Estimated by a model fitted to DFT

Calculations on P-31c Ti6O(0001) on Im-3m V(111) with ML-estimated r2SCAN+rVV10 yield a separation work of 4.47 J m-2.